| formula | method | remark | work of separation [J m-2] |
|---|---|---|---|
| monoclinic Pt5Se4(001)/monoclinic La2Si2O7(011) interface | ML-r2SCAN+rVV10 | this method failed a lab check | 0.61 |
| orthorhombic FeAl6(001)/rhombohedral Ni3Se2(01-12) interface, fit 4 | ML-r2SCAN+rVV10 | this method failed a lab check | 2.27 |
| hexagonal NdGa2(10-11)/tetragonal FePd(001) interface | ML-r2SCAN+rVV10 | this method failed a lab check | 3.12 |
| orthorhombic Ir3Si4(100)/trigonal CaSb2O6(10-11) interface, fit 3 | ML-r2SCAN+rVV10 | this method failed a lab check | 2.54 |
| cubic Ca(100)/rhombohedral KPrS2(10-14) interface | ML-r2SCAN+rVV10 | this method failed a lab check | 0.69 |
| proustite Ag3AsS3(11-20)/hexagonal Sr(0001) interface | ML-r2SCAN+rVV10 | this method failed a lab check | 2.21 |
| MAX-phase Ti2AlN(0001)/orthorhombic YCuS2(100) interface | ML-r2SCAN+rVV10 | this method failed a lab check | 2.46 |
| CsCl-type NdCd(110)/orthorhombic Sb2Se3(101) interface | ML-r2SCAN+rVV10 | this method failed a lab check | 2.05 |
| Fm-3m KBr(110) on P63/mmc MoTe2(0001) | ML-r2SCAN+rVV10 | this method failed a lab check | 0.21 |
| rock-salt LiF(100)/cubic GaSb(110) interface | ML-r2SCAN+rVV10 | this method failed a lab check | 0.15 |
| trigonal SrZn2P2(0001)/α-AlAsO4(01-12) interface | ML-r2SCAN+rVV10 | this method failed a lab check | 0.99 |
| tetragonal WSi2(101)/cubic MgAl2O4(110) interface | ML-r2SCAN+rVV10 | this method failed a lab check | 1.37 |
| hexagonal VB2(10-11)/cubic BeSe(110) interface | ML-r2SCAN+rVV10 | this method failed a lab check | 0.71 |
| P63mc AlN(11-20) on P4/nmm LaOF(100) | ML-r2SCAN+rVV10 | this method failed a lab check | 1.66 |
| P63/mmc Ti(10-10) on R-3m Bi2GeTe4(0001) | ML-r2SCAN+rVV10 | this method failed a lab check | 2.49 |
| cubic Cu3Au(100)/rhombohedral ZnSnF6(01-12) interface | ML-r2SCAN+rVV10 | this method failed a lab check | 0.61 |
| hexagonal Mg(10-11)/hexagonal Nb3Te4(11-20) interface | ML-r2SCAN+rVV10 | this method failed a lab check | 1.03 |
| rhombohedral Y2C(0001)/hexagonal Ru(0001) interface, fit 2 | ML-r2SCAN+rVV10 | this method failed a lab check | 3.60 |
| cubic RuGe(110)/rhombohedral Al2O3(0001) interface, fit 3 | ML-r2SCAN+rVV10 | this method failed a lab check | 1.14 |
| P42/m PdS(101) on Pm-3m LaAlO3(110) | ML-r2SCAN+rVV10 | this method failed a lab check | 0.99 |
| Pnma LaBO3(101) on Cmcm Gd3NbO7(100) | ML-r2SCAN+rVV10 | this method failed a lab check | 1.89 |
| rhombohedral Ti8C5(01-12)/cubic Ca(100) interface | ML-r2SCAN+rVV10 | this method failed a lab check | 1.55 |
| Fm-3m Al(100) on Pnma GeS(001) | ML-r2SCAN+rVV10 | this method failed a lab check | 0.69 |
| tetragonal BaTe2(100)/tetragonal YPO4(100) interface | ML-r2SCAN+rVV10 | this method failed a lab check | 0.78 |